P42/mnm SnO2(110) on Immm Sr2PdO3(001) by ML-r²SCAN+rVV10 with HSE06 band edges => valence band offset (SnO<sub>2</sub> relative to Sr<sub>2</sub>PdO<sub>3</sub>) -2.60 eV
tetragonal BiOBr(001) on orthorhombic Ca<sub>2</sub>Sn(100) by ML-r²SCAN+rVV10 with HSE06 band edges => valence band offset (BiOBr relative to Ca<sub>2</sub>Sn) -3.59 eV